Learned estimates of DFT results:

We ran ML-r2SCAN with HSE06 band edges on the Co_H defect in C28H24CoN6O8 [P-1] (remark: further charges may be stable) and found that its (0/-1) thermodynamic transition level above the valence band edge is 2.77 eV. We ran ML-HSE06 on the Li_Ca defect in ordered Ca3BiAs0.5P0.5 [P21/c] (remark: further charges may be stable) and found that its (0/-1) thermodynamic transition level above the valence band edge is 0.17 eV. We ran ML-r2SCAN+rVV10 with HSE06 band edges on the Mg_In defect in HgIn4P4S [R3m] (remark: further charges may be stable) and found that its (0/-1) thermodynamic transition level above the valence band edge is 0.01 eV. We ran ML-HSE06 on the N_S defect in orthorhombic AgGaS2 (remark: further charges may be stable) and found that its (0/-1) thermodynamic transition level above the valence band edge is 0.60 eV. We ran ML-r2SCAN+rVV10 with HSE06 band edges on the Al_Mg defect in AgMg2GaTe4 [I-42m] (remark: further charges may be stable) and found that its (0/-1) thermodynamic transition level above the valence band edge is 2.07 eV. We ran ML-r2SCAN with HSE06 band edges on the Mo_N defect in MgReN3 [Cc] (remark: further charges may be stable) and found that its (0/-1) thermodynamic transition level above the valence band edge is 2.48 eV. We ran ML-HSE06 on F on O's site in YScO3 [Ibca] (remark: further charges may be stable) and found that its (0/-1) thermodynamic transition level above the valence band edge is 5.29 eV. When the N_S defect in Cu2SiS3 [Cmc21] is calculated with ML-r2SCAN with HSE06 band edges (remark: further charges may be stable), the (0/-1) thermodynamic transition level above the valence band edge is 0.26 eV.